Approximate values from a learned model for real and hypothetical materials (not calculations)

formula & space group & system & method & remark & result \\
\hline
WZr$_{15}$O$_9$N$_{16}$ & R3 & Zr$_{i}$ & ML-r²SCAN with HSE06 band edges & further charges may be stable & transition level ε(+/0) measured from the VBM 2.69 eV \\
ordered YAgSe$_{0.5}$S$_{1.5}$ & Cm & at 300 K & ML-DFT (r2SCAN) & - & phonon thermal conductivity of the isotopically pure crystal 1.43 W m-1 K-1 \\
ordered MnSi$_{0.5}$Ge$_{0.5}$P$_2$Rh & P$\bar{6}$m2 & - & ML-DFT (r2SCAN) & - & bulk modulus 134 GPa \\
SiO$_2$-Al$_2$O$_3$-Y$_2$O$_3$ glass (molar ratio 60.1:28.7:11.2) & - & - & ML-r²SCAN+rVV10 & a learned potential made the glass & mass per unit volume 3.10 g cm⁻³ \\
SiPd2 & Pnma & neutral Pd vacancy, Pd-rich & ML-DFT (r2SCAN) & - & formation energy 1.61 eV \\
KMgF3 & Pm-3m & Li on Mg's site & ML-hybrid DFT (HSE06) & further charges may be stable & transition level ε(0/-) measured from the VBM 1.20 eV \\
Ag$_2$NaAsS$_4$ & I$\bar{4}$2m & Na$_{As}$ & ML-r²SCAN+rVV10 with HSE06 band edges & further charges may be stable & transition level ε(+/0) measured from the VBM 0.48 eV \\
SiO$_2$-MgO-Y$_2$O$_3$ glass (molar ratio 64.9:28.7:6.4) & - & - & an ML model of a learned potential & - & density (d) 2.81 g cm⁻³ \\
C9H24I2N2O & P-1 & - & ML-r²SCAN+rVV10 & - & conduction-band effective mass 2.13 m_e \\
potassium lead chloride KPbCl$_3$ & Pnma & (001) facet, from the bulk band edges & ML-hybrid DFT (HSE06) & - & VBM depth below vacuum 6.80 eV \\
intermetallic La$_3$Mg$_7$Tl$_4$ & C2/m & (112) facet & ML-DFT (r2SCAN) & - & γ$_{surf}$ 0.82 J/m2 \\
TiMnBiAsO6 & P-4 & - & ML-DFT (r2SCAN) & - & bulk modulus 94 GPa \\
bilayer PdTeSe & - & - & ML-r²SCAN+rVV10 & this method failed a lab check & interfacial work of separation 0.597 J/m2 \\
cubic GeTe(100) covered by tetragonal MnPd(110) & - & - & ML-r²SCAN+rVV10 with HSE06 band edges & this method failed a lab check & n-type SBH 0.28 eV \\
InSiPS & P6$_3$mc & (10$\bar{1}$0) facet, from the bulk band edges & ML-hybrid DFT (HSE06) & - & VBM depth below vacuum 5.24 eV \\
Y4Ti4N9 & Imm2 & - & ML-DFT (r2SCAN) & - & rigidity modulus 114 GPa \\